# Properties predicted by machine learning for possibly hypothetical materials (not simulated directly)

With ML-r2SCAN and HSE06, we obtain for Gd3MoO6(BO3) [P63] a highest transverse thin-film piezoelectric coefficient e_31,f of 0.59 C/m².

With ML-r2SCAN, we obtain for Li2Ca2MgNb2O9 [R32] a highest transverse thin-film piezoelectric coefficient e_31,f of 0.51 C/m².

Calculations on I2GeS2Se [P-421m] with ML-r2SCAN+rVV10 and r2SCAN yield a highest transverse thin-film piezoelectric coefficient e_31,f of 0.070 C/m².

With ML-r2SCAN+rVV10 and r2SCAN, we obtain for Na2Y2Ag2Bi2Se5S3 [Fmm2] a highest transverse thin-film piezoelectric coefficient e_31,f of 0.62 C/m².

Calculations on TiTa(PO4)3 [R3c] with ML-r2SCAN yield a highest transverse thin-film piezoelectric coefficient e_31,f of 0.110 C/m².

Calculations on ZnIn4P4Te [R3m] with ML-r2SCAN yield a highest transverse thin-film piezoelectric coefficient e_31,f of 0.062 C/m².

With ML-r2SCAN+rVV10 and r2SCAN, we obtain for Mg2Ga2CuAgTe5S [I-42m] a highest transverse thin-film piezoelectric coefficient e_31,f of 0.112 C/m².

With ML-r2SCAN, we obtain for BaCu2GeSeS3 [P1] a highest transverse thin-film piezoelectric coefficient e_31,f of 0.46 C/m².

With ML-r2SCAN, we obtain for MgZnS2 [Pna21] a highest transverse thin-film piezoelectric coefficient e_31,f of 0.40 C/m².

Calculations on BiSb3Te3S3 [Cm] with ML-r2SCAN+rVV10 and r2SCAN yield a highest transverse thin-film piezoelectric coefficient e_31,f of 0.78 C/m².

With ML-r2SCAN+rVV10 and r2SCAN, we obtain for Cd3BeSe4 [P-43m] a highest transverse thin-film piezoelectric coefficient e_31,f of 0.157 C/m².

With ML-r2SCAN, we obtain for Ag2Bi2Se3S [C2] a highest transverse thin-film piezoelectric coefficient e_31,f of 1.29 C/m².

Calculations on KAgZrSeS2 [R3m] with ML-r2SCAN yield a highest transverse thin-film piezoelectric coefficient e_31,f of 0.69 C/m².

Calculations on Zr2Ni2InBi [I-42d] with ML-r2SCAN yield a highest transverse thin-film piezoelectric coefficient e_31,f of 0.141 C/m².

With ML-r2SCAN+rVV10 and r2SCAN, we obtain for InTeS [Cm] a highest transverse thin-film piezoelectric coefficient e_31,f of 1.00 C/m².

Calculations on Ag2InCoSe4 [I-4] with ML-r2SCAN+rVV10 and r2SCAN yield a highest transverse thin-film piezoelectric coefficient e_31,f of 0.346 C/m².

Calculations on Mg4Te3S [Pmn21] with ML-r2SCAN+rVV10 and r2SCAN yield a highest transverse thin-film piezoelectric coefficient e_31,f of 0.312 C/m².

Calculations on Sr14Sc7In7SiS36 [R3c] with ML-r2SCAN yield a highest transverse thin-film piezoelectric coefficient e_31,f of 0.335 C/m².

With ML-r2SCAN, we obtain for Zn4SeS3 [Pmn21] a highest transverse thin-film piezoelectric coefficient e_31,f of 0.106 C/m².

Calculations on SnH5C2SbO3 [Cc] with ML-r2SCAN+rVV10 and r2SCAN yield a highest transverse thin-film piezoelectric coefficient e_31,f of 0.219 C/m².

Calculations on Li3POS3 [Cmc21] with ML-r2SCAN yield a highest transverse thin-film piezoelectric coefficient e_31,f of 0.333 C/m².

With ML-r2SCAN, we obtain for NaSr(CO3)(OH) [Pc] a highest transverse thin-film piezoelectric coefficient e_31,f of 0.58 C/m².

Calculations on Cu3Ga3SiSe8 [P-4] with ML-r2SCAN yield a highest transverse thin-film piezoelectric coefficient e_31,f of 0.061 C/m².

With ML-r2SCAN+U and HSE06, we obtain for BiNiBaO6 [P42nm] a highest transverse thin-film piezoelectric coefficient e_31,f of 0.43 C/m².

With ML-r2SCAN, we obtain for Ag3SO3F3 [R3] a highest transverse thin-film piezoelectric coefficient e_31,f of 0.66 C/m².

With ML-r2SCAN, we obtain for thallium(I) orthovanadate [P63] a highest transverse thin-film piezoelectric coefficient e_31,f of 0.272 C/m².

Calculations on InGa4Sb5 [Imm2] with ML-r2SCAN+rVV10 and r2SCAN yield a highest transverse thin-film piezoelectric coefficient e_31,f of 0.206 C/m².

With ML-r2SCAN, we obtain for LiZrScO4 [I-4] a highest transverse thin-film piezoelectric coefficient e_31,f of 0.53 C/m².

Calculations on Zn2Si2As3P [C2] with ML-r2SCAN+rVV10 and r2SCAN yield a highest transverse thin-film piezoelectric coefficient e_31,f of 0.139 C/m².

Calculations on Ba3TiO5 [P-43m] with ML-r2SCAN yield a highest transverse thin-film piezoelectric coefficient e_31,f of 1.04 C/m².

Calculations on TaMnFeGe [F-43m] with ML-r2SCAN yield a highest transverse thin-film piezoelectric coefficient e_31,f of 0.217 C/m².

Calculations on In3LaN4 [Cm] with ML-r2SCAN yield a highest transverse thin-film piezoelectric coefficient e_31,f of 1.21 C/m².